formula & symmetry & functional & electron Frohlich coupling \\
\hline
AgP4N7 & Pmn21 & ML-r²SCAN & 1.67 \\
CdPbF₆ & R3̄ & ML-r²SCAN & 3.9 \\
KRbNaAlSbAs & Ibam & ML-r2SCAN+rVV10 and r2SCAN & 0.94 \\
SrLuCuSe3 & Cmcm & ML-r²SCAN & 1.59 \\
K₄ZnP₂ & R3̄m & ML-r2SCAN+rVV10 and r2SCAN & 1.44 \\
LaAu₃S₃ & Fddd & ML-r2SCAN+rVV10 and r2SCAN & 1.00 \\
LaAuO₄ & I4₁/a & ML-r²SCAN & 3.8 \\
BeB₂Se₄ & I4̄ & ML-r²SCAN & 0.205 \\